Approximate values from a learned model for known or invented materials

formula & method & remark & result \\
\hline
junction between InSb$_{0.125}$As$_{0.875}$ and Al$_{0.9375}$In$_{0.0625}$Sb, pseudomorphic on InP(001) & ML-HSE06 + SOC & this method failed a lab check & electron barrier from InAs$_{0.875}$Sb$_{0.125}$ into In$_{0.0625}$Al$_{0.9375}$Sb 1.02 eV \\
GaAs/GaAs0.9375Sb0.0625 on GaAs(001) & ML-HSE06 + SOC & this method failed a lab check & electron barrier from GaAs into GaAs$_{0.9375}$Sb$_{0.0625}$ -0.05 eV \\
Si/GaAs0.875Sb0.125 on Cd0.875Mg0.125S(001) & ML-HSE06 + SOC & this method failed a lab check & electron barrier from Si into GaAs$_{0.875}$Sb$_{0.125}$ 0.43 eV \\
In0.5Al0.5P/Si0.09375Ge0.90625 on GaAs(001) & ML-HSE06 + SOC & this method failed a lab check & electron barrier from In$_{0.5}$Al$_{0.5}$P into Si$_{0.09375}$Ge$_{0.90625}$ -0.09 eV \\
junction between Cd$_{0.6875}$Zn$_{0.3125}$Se and In$_{0.125}$Al$_{0.25}$Ga$_{0.625}$As$_{0.0625}$P$_{0.0625}$Sb$_{0.875}$, pseudomorphic on InAs(001) & ML-HSE06 + SOC & this method failed a lab check & electron barrier from Zn$_{0.3125}$Cd$_{0.6875}$Se into In$_{0.125}$Al$_{0.25}$Ga$_{0.625}$As$_{0.0625}$P$_{0.0625}$Sb$_{0.875}$ 0.66 eV \\
In0.0625Ga0.9375P0.1875Sb0.8125/CdSe on InP(001) & ML-HSE06 + SOC & this method failed a lab check & electron barrier from In$_{0.0625}$Ga$_{0.9375}$P$_{0.1875}$Sb$_{0.8125}$ into CdSe -0.75 eV \\
junction between InP and Ga$_{0.375}$In$_{0.625}$As, pseudomorphic on GaSb(001) & ML-HSE06 + SOC & this method failed a lab check & electron barrier from InP into In$_{0.625}$Ga$_{0.375}$As -0.43 eV \\
junction between Ga$_{0.8125}$In$_{0.1875}$As and In$_{0.125}$Ga$_{0.875}$As$_{0.75}$P$_{0.25}$, pseudomorphic on GaAs(001) & ML-HSE06 + SOC & this method failed a lab check & electron barrier from In$_{0.1875}$Ga$_{0.8125}$As into In$_{0.125}$Ga$_{0.875}$As$_{0.75}$P$_{0.25}$ 0.19 eV \\
junction between Al$_{0.875}$Ga$_{0.125}$As$_{0.3125}$P$_{0.6875}$ and Al$_{0.375}$Ga$_{0.625}$As$_{0.4375}$P$_{0.5625}$, pseudomorphic on GaAs(001) & ML-HSE06 + SOC & this method failed a lab check & electron barrier from Al$_{0.875}$Ga$_{0.125}$As$_{0.3125}$P$_{0.6875}$ into Al$_{0.375}$Ga$_{0.625}$As$_{0.4375}$P$_{0.5625}$ 0.29 eV \\
AlAs0.6875P0.3125/GaAs0.8125P0.1875 on GaAs(001) & ML-HSE06 + SOC & this method failed a lab check & electron barrier from AlAs$_{0.6875}$P$_{0.3125}$ into GaAs$_{0.8125}$P$_{0.1875}$ 0.16 eV \\
junction between Cd$_{0.5625}$Zn$_{0.4375}$Se and In$_{0.4375}$Al$_{0.4375}$Ga$_{0.125}$As, pseudomorphic on GaAs(001) & ML-HSE06 + SOC & this method failed a lab check & electron barrier from Zn$_{0.4375}$Cd$_{0.5625}$Se into In$_{0.4375}$Al$_{0.4375}$Ga$_{0.125}$As 0.46 eV \\
junction between MgO and Ga$_{0.875}$In$_{0.125}$N, pseudomorphic on GaN(10$\bar{1}$0) & ML-HSE06 + SOC & this method failed a lab check & electron barrier from MgO into In$_{0.125}$Ga$_{0.875}$N -1.14 eV \\
junction between InAs and In$_{0.125}$Al$_{0.5625}$Ga$_{0.3125}$As$_{0.375}$Sb$_{0.625}$, pseudomorphic on InP(001) & ML-HSE06 + SOC & this method failed a lab check & electron barrier from InAs into In$_{0.125}$Al$_{0.5625}$Ga$_{0.3125}$As$_{0.375}$Sb$_{0.625}$ 1.20 eV \\
junction between InAs and Cd$_{0.4375}$Mg$_{0.5625}$S$_{0.375}$Se$_{0.625}$, pseudomorphic on GaAs(001) & ML-HSE06 + SOC & this method failed a lab check & electron barrier from InAs into Cd$_{0.4375}$Mg$_{0.5625}$S$_{0.375}$Se$_{0.625}$ 0.63 eV \\
junction between Ga$_{0.5625}$In$_{0.4375}$As and Ge, pseudomorphic on Hg$_{0.4375}$Mg$_{0.5625}$Se(110) & ML-HSE06 + SOC & this method failed a lab check & electron barrier from In$_{0.4375}$Ga$_{0.5625}$As into Ge -0.01 eV \\
junction between Ge and Ga$_{0.75}$Al$_{0.25}$As, pseudomorphic on Ge(001) & ML-HSE06 + SOC & this method failed a lab check & electron barrier from Ge into Al$_{0.25}$Ga$_{0.75}$As 0.12 eV \\